Estimated by a model fitted to DFT

- theta-aluminum(III) oxide, niobium on the aluminum site neighboring a vacancy on the aluminum sublattice (Nb_Al–V_Al): surrogate HSE06 binding energy (positive if they attract) (Nb_Al(+1) + v_Al(-3) → Nb_Al–v_Al(-2)) 1.78 eV
- monoclinic HfO2 in P21/c, As on Hf's site next to As on Hf's site: ML-estimated HSE06 binding energy (positive if they attract) (As_Hf(-3) + As_Hf(-3) → As_Hf–As_Hf(-6)) -0.88 eV
- beta-gallium sesquioxide, titanium on the gallium site neighboring yttrium on the gallium site (Ti_Ga–Y_Ga): surrogate HSE06 binding energy (positive if they attract) (Fermi level at the host's own trapped hole's level) 0.14 eV